Machine-learning estimates for materials that may not exist.

We ran ML-r²SCAN, quasi-harmonic to first order on Nb3Te4 (C2/m) and found that its r2SCAN-calculated average linear thermal expansivity at room temperature is 11.8 10⁻⁶/K.
We ran ML-r²SCAN on ZnCsPO4 (Pna2_1) and found that its direction-averaged coefficient of linear thermal expansion (CLTE) at room temperature is 12.0 10⁻⁶/K.
We ran ML-r²SCAN, quasi-harmonic to first order on Cd2MgO3 (Imm2) and found that its r2SCAN-calculated average linear thermal expansivity at room temperature is 3.5 10⁻⁶/K.
When CuLaGe3 (I4mm) is calculated with ML-r²SCAN, the direction-averaged coefficient of linear thermal expansion (CLTE) at room temperature is 16.0 10⁻⁶/K.
We ran ML-r²SCAN, quasi-harmonic to first order on KRb4Ca4As4O16F (P1) and found that its r2SCAN-calculated average linear thermal expansivity at room temperature is 16.3 10⁻⁶/K.
When Mg2Ge3W2N8 (C2/m) is calculated with ML-r²SCAN, the direction-averaged coefficient of linear thermal expansion (CLTE) at room temperature is 5.7 10⁻⁶/K.
We ran ML-r²SCAN on SnFeLa4 (I4/mcm) and found that its direction-averaged coefficient of linear thermal expansion (CLTE) at room temperature is 13.3 10⁻⁶/K.
We ran ML-r²SCAN, quasi-harmonic to first order on HfGeO4 (I4_1/amd) and found that its r2SCAN-calculated average linear thermal expansivity at room temperature is 2.9 10⁻⁶/K.
We ran ML-r²SCAN on Bi3Zr3N (Fd-3m) and found that its direction-averaged coefficient of linear thermal expansion (CLTE) at room temperature is 12.5 10⁻⁶/K.
We ran ML-r²SCAN+rVV10 on InB7O12 (F222) and found that its direction-averaged coefficient of linear thermal expansion (CLTE) at room temperature is 5.3 10⁻⁶/K.
When C7H5ClN2O3 (P2_1/c) is calculated with ML-r²SCAN, the direction-averaged coefficient of linear thermal expansion (CLTE) at room temperature is 21.8 10⁻⁶/K.
When Cs3GeTeS3 (C2/m) is calculated with ML-r²SCAN+rVV10, quasi-harmonic to first order, the r2SCAN-calculated average linear thermal expansivity at room temperature is 28.6 10⁻⁶/K.
When NiCo4Zn4Sc2Ge2 (P4/mmm) is calculated with ML-r²SCAN+rVV10, quasi-harmonic to first order, the r2SCAN-calculated average linear thermal expansivity at room temperature is 12.5 10⁻⁶/K.
When Zn3V (P4_2/mnm) is calculated with ML-r²SCAN, the direction-averaged coefficient of linear thermal expansion (CLTE) at room temperature is 14.4 10⁻⁶/K.
We ran ML-r²SCAN+rVV10 on Bi7TbTe4 (P-1) and found that its direction-averaged coefficient of linear thermal expansion (CLTE) at room temperature is 13.8 10⁻⁶/K.
When CaGaSbTe (R3m) is calculated with ML-r²SCAN+rVV10, quasi-harmonic to first order, the r2SCAN-calculated average linear thermal expansivity at room temperature is 9.3 10⁻⁶/K.